# Estimates from a network trained on simulations for possibly hypothetical materials (not simulated directly)

1. NiFe8Ga7W8O48(1 1 1) slab [C2]: ML-r2SCAN surface formation energy 1.0 J/m2
2. Na2TlVO4(1 1 0) slab [I-42m]: ML-r2SCAN surface formation energy 0.4 J/m2